Surrogate-model predictions for possibly hypothetical materials (not simulated directly):

When Ag5GaGe6 (Pmmn) is calculated with ML-DFT (r2SCAN), the smallest intraband plasma frequency is 4.03 eV.
We ran ML-DFT (r2SCAN) on AuZnGa2 (P2_1/m) and found that its smallest intraband plasma frequency is 5.47 eV.
We ran ML-DFT (r2SCAN) on Ti3Mn2Y7 (R-3m) and found that its smallest intraband plasma frequency is 1.09 eV.
When YFe4Zn8 (I4/mmm) is calculated with ML-DFT (r2SCAN), the smallest intraband plasma frequency is 2.61 eV.